Estimated by a model fitted to DFT

estimated r²SCAN+rVV10 gives a Mo (100)/ZrSiS (001) junction a W_sep of 2.5 J m-2.

estimated r²SCAN+rVV10 predicts that a NbAs (001)/TiAlN2 (001) [rock salt (100)] junction has a W_sep of 2.86 J m-2.

estimated r²SCAN+rVV10 predicts that a Co2MnGe (100)/Ag (100) junction has a W_sep of 3.26 J m-2.

estimated r²SCAN+rVV10 gives a LiGa (111)/TaNi3 (001) junction a W_sep of 2.28 J m-2.

estimated r²SCAN+rVV10 predicts that a Pm (0001)/cubic La (111) junction has a W_sep of 1.87 J m-2.

estimated r²SCAN+rVV10 gives a Pd (111)/V2C (010) junction a W_sep of 4.68 J m-2.

estimated r²SCAN+rVV10 predicts that O-terminated PtCoO2 (0001) with a W (110) overlayer (remark: this method has passed no lab check, and failed one on pairs that react) has a W_sep of 4.21 J m-2.

estimated r²SCAN+rVV10 gives a CaAg (010)/LaPb3 (100) junction a W_sep of 1.23 J m-2.